{"formula": "Mg2FeCu2Pt3WO12", "sg": "R-3m", "xc": "ML-HSE06 hybrid DFT", "estimated bandgap energy [eV]": 0.5}
{"formula": "Pr3Nd3Te2S4", "sg": "R-3m", "xc": "ML-HSE06 hybrid DFT", "remark": "4f levels left out", "estimated bandgap energy [eV]": 0.0}
{"formula": "Cr26Ni3Cu", "sg": "P4mm", "xc": "ML-HSE06 hybrid DFT", "estimated bandgap energy [eV]": 0.0}
{"formula": "SrCu2TiS4", "sg": "I222", "xc": "ML-HSE06 hybrid DFT", "estimated bandgap energy [eV]": 1.2}
{"formula": "LiAlTiGeO6", "sg": "P1", "xc": "ML-DD-r2SCANH with spin-orbit coupling", "estimated bandgap energy [eV]": 6.4}
{"formula": "TlRaIO6", "sg": "P312", "xc": "ML-HSE06 hybrid DFT", "estimated bandgap energy [eV]": 3.1}
{"formula": "FrCuGaF6", "sg": "Imma", "xc": "ML-HSE06 hybrid DFT", "estimated bandgap energy [eV]": 4.4}
{"formula": "C6H6BIO2", "sg": "P-1", "xc": "ML-G0W0 with spin-orbit coupling", "estimated bandgap energy [eV]": 5.4}